Surrogate-model predictions

Compound & System & Functional & Result \\
\hline
α-Al2O3 & F_O-Nb_Al complex & ML-predicted HSE06 & pair binding energy (F_O(+1) + Nb_Al(-2) → F_O–Nb_Al(-1)) 1.88 eV \\
silicon & nearest-neighbor pair of Sn at a Si site and an Ag_Si substitution & ML-estimated HSE06 & binding energy with the Fermi level at mid-gap 0.29 eV \\